Estimated by a model fitted to DFT

Crystal; Theory; Remark; Work of separation [J/m²]
fcc palladium(110)/orthorhombic indium(I) iodide (010); ML-r2SCAN+rVV10; this method failed a lab check: work of separation; 1.95
tetragonal zinc tin phosphide (110)/cubic germanium(110); ML-r2SCAN+rVV10; -; 2.2
tetragonal barium peroxide (001)/tetragonal lanthanum copper oxysulfide (101); ML-r2SCAN+rVV10; -; 0.79
R-3m LiPb(10-11) on Cmc21 Cs2Se3(010); ML-r2SCAN+rVV10; this method failed a lab check: work of separation; 0.74
P4/nmm BaHBr(001) on Fm-3m SrTe(100); ML-r2SCAN+rVV10; -; 0.64
film of aluminum(001) on lithium niobate (112̄0) (lithium niobate structure); ML-r2SCAN+rVV10; this method failed a lab check: a work of adhesion's change between two substrates; 1.2
tetragonal tetrapalladium sulfide (001)/hexagonal magnesium(101̄0); ML-r2SCAN+rVV10; -; 3.48
R-3m HgIn(10-14) on I41/amd ThSiO4(100); ML-r2SCAN+rVV10; this method failed a lab check: work of separation; 0.8
film of lanthanum(001) on niobium carbide (110) (rock salt structure); ML-r2SCAN+rVV10; this method has passed no lab check, and failed one on pairs that react; 3.51
hexagonal hafnium(101̄0)/orthorhombic osmium diphosphide (010); ML-r2SCAN+rVV10; this method failed a lab check: work of separation; 3.81
Pnma SnSe(100) on P42/mnm TiO2(101); ML-r2SCAN+rVV10; -; 0.43
Pnma LaAsTe(101) on Ibam SiSe2(010); ML-r2SCAN+rVV10; -; 0.27